According to ML-HSE06 + spin-orbit coupling, the junction between In0.125Ga0.875As0.6875Sb0.3125 and In0.375Al0.625As0.75P0.25 on a (110) GaAs0.25P0.75 substrate (remark: this method failed a lab check) has a hole barrier from the first layer into the second of 0.87 eV. According to ML-HSE06 + spin-orbit coupling, the junction between In0.75Ga0.25As0.5625P0.4375 and GaAsSb (37.5% Sb) on a (001) InP substrate (remark: this method failed a lab check) has a hole barrier from the first layer into the second of -0.50 eV.